Estimated by a model fitted to DFT

Formula, System, Theory, Result
cubic diamond (carbon), nearest-neighbor Ga_{C}–P_{C} pair, surrogate HSE06, "binding energy Eb (neutral pair from neutral constituents, positive means attraction) 3.58 eV"
monoclinic hafnium oxide, nearest-neighbor Cu_{i}–H_{i} pair, ML-estimated HSE06, "binding energy Eb ((Cu_{i}-H_{i}) (q = +2) formed from Cu_{i} (q = +1) + H_{i} (q = +1), positive means attraction) 0.02 eV"